Output of a DFT surrogate for known or invented materials (not calculations):

crystal & symmetry & functional & surface formation energy [J/m^2] \\
\hline
rhombohedral Ti$_2$YGa$_3$ (0001) & R$\bar{3}$m, rhombohedral & ML-DFT (r2SCAN) & 1.49 \\